Wherever a method is named below, the value is a machine-learned estimate of what it would give, not a calculation or measurement. Some random noise has been added.

The table lists the estimated r2SCAN best-site segregation energy (interface minus semiconductor interior) for the Bi-on-Ge substitution at the boundary between Ge(111) and a film of ScIr2 (relaxed from COD 2310175) (remark: an idealized interface) as -1.5 eV.
For the relaxed separation work of In(101) on B-ended aluminium diboride-type MgB2(0001) with Cl at 6.8 atoms per nm² where the two meet (remark: not checked against measurements), estimated r2SCAN yields about 0.82 J/m2.
What does estimated r2SCAN give for the impurity-modified work of separation of Rh(111) in contact with YF3(010) (β-YF3 structure) across an interface containing B at an areal density of 12.7 nm^-2 (remark: not checked against measurements)? 0.1 J/m².
Applied to Pb(001) deposited over 2.4e14 atoms/cm² of N on ζ-Fe2N-type Mo2C(101) (remark: this method has passed no lab check, and failed one on pairs that react), estimated r2SCAN+rVV10 gives the relaxed interfacial work of separation as 1.2 J/m².
Our estimated r2SCAN estimate of the work of separation (relaxed separated slabs minus the joined interface, per unit area, with the impurity on its preferred side) for Nb(110) bonded to HfO2(101) (tetragonal zirconia structure) with 3.0 C atoms per square nanometre in between (remark: not checked against measurements) is 1.6 J/m².
